# Machine-learning estimates for possibly hypothetical materials

Calculations on Y2PdAl6 in P-3m1, no. 164 with ML-r²SCAN yield a volume per atom of 18.9 Å³ per atom.
With ML-r²SCAN, we obtain for MnSn7 in Fm-3m, no. 225 a Fermi-level spin polarization magnitude of 0.8 %.